Output of a DFT surrogate (not calculations).

## Y3AgGa3 in No. 12
ML-DFT (r2SCAN) results
intraband plasma frequency: 2.32 eV

## MgW2O7 in P21/m
ML-r²SCANh results
high-frequency dielectric constant ε_∞: 3.93

## platinum(210) in No. 51
ML-DFT (r2SCAN) results
workfunction: 5.74 eV

## SiO2–B2O3 glass (83.7 mol% SiO2, 16.3 mol% B2O3)
ML-r²SCAN+rVV10 results
remark: a learned potential made the glass
energy of formation ΔE_f: -2.86 eV/atom

## Ga2CuP2Au(010) in No. 25
an ML model of the study of adsorption in HSE06 (starting from r²SCAN+rVV10's structures) results
HSE06 adsorption energy of CO: -0.45 eV

## ordered CaTe0.875S0.125 in No. 216
ML-DD-RSH-CAM with spin-orbit coupling results
predicted band gap: 4.18 eV

## Pm-3m ZrRh3(110) on Pnma TaVO5(100), fit 2
ML-r²SCAN+rVV10 results
remark: this method failed a lab check
W_sep: 1.57 J m⁻²

## BaMn3(P2O7)2 in P21/c
ML-r²SCAN+U and HSE06 results
high-frequency dielectric constant ε_∞: 2.80

## Er4AlBi2 in No. 63
ML-DFT (r2SCAN) results
intrinsic resistivity at 300 K: 116 μΩ·cm

## Sr2GaTaO6 in C2/m
ML-DFT (r2SCAN) results
remark: without LO-TO splitting
top zone-centre optical mode: 857 cm⁻¹

## VB2(10-11) [P6/mmm] on ZrO2(111) [Fm-3m]
ML-r²SCAN+rVV10 with HSE06 band edges results
remark: this method failed a lab check
n-SBH: 1.39 eV

## LiTi5N6 in C2/m, neutral N vacancy, N-rich
ML-DFT (r2SCAN) results
formation enthalpy: 3.03 eV